Throughout this document, values are a machine-learned model's estimates of what the named functional would produce, not calculations or measurements. Some random noise has been added.

When the O_i defect bound to the dopant-decorated vacancy P3V in germanium is treated with ML-estimated HSE06, the trapping energy (energy released when the neutral cluster binds one more neutral interstitial) is about 1.77 eV.
The ML-estimated r2SCAN data give the segregation energy (negative when the best interface site is more stable than a site inside the semiconductor) for a single S atom replacing Si sitting between the amorphous Zr0.9Al0.1O1.95 film and the Si(001) surface (remark: an idealized interface; a learned potential made the glass) as -1.3 eV.
For a single Mn interstitial attached to a single S2V defect in silicon, the interstitial detachment energy (cost of moving the added interstitial far from the cluster, all species neutral) expected from ML-estimated HSE06 is 2.1 eV.
When Pt at a site normally held by In immediately neighbouring an extra S atom between lattice sites in bixbyite In2O3 is treated with ML-estimated HSE06, the neutral complex binding energy is 0.7 eV.
[ML-estimated HSE06] The defect-pair binding energy for a vacancy left by a missing Si atom and substitutional Ta on the Ge site side by side in SiGe (F-43m) (remark: all defects neutral) is about 2.9 eV.
What does ML-estimated r2SCAN give for the relaxed work of adhesion of the In(101)/TaN-ended ε-Fe2N-type Ta2N(11-21) junction incorporating Zr at a dose of 1.1e15 cm^-2 (remark: not checked against measurements)? 2.5 J/m².
We report the ML-estimated r2SCAN interface segregation energy for Si substituting for Ge at the boundary between Ge(111) and a film of TiSi2 (remark: an idealized interface) as about -0.04 eV.
In this work, the relaxed separation work (lower of the values for leaving the impurity on the film or on the substrate) for rock salt-type NaF(001) coated with Ga(010), with 7.7 atoms/nm² of S at the boundary (remark: not checked against measurements) at the ML-estimated r2SCAN level is about 0.0 J/m².
The entry for one Ta atom in an interstitial position at the interface of SiGe(001) with an overlayer of Hf5Ge3 (Mn5Si3 type) (remark: an idealized interface) records the ML-estimated r2SCAN segregation energy (final minus initial energy as the dopant leaves the semiconductor interior for the best interface site) as about -2.2 eV.
